{"compound": "BaSnO3/LaScO3 heterojunction, coherently strained to (001)-oriented BaHf0.75Ti0.25O3", "method": "an ML model of a dielectric-dependent hybrid + spin-orbit coupling", "remark": "this method failed a lab check", "VBM of BaSnO3 relative to LaScO3 [eV]": -0.51}
{"compound": "monoclinic O3PaSr(1 0 0) surface", "space_group": "P21/c, No. 14", "method": "ML-r²SCAN", "ionization potential [eV]": 2.23}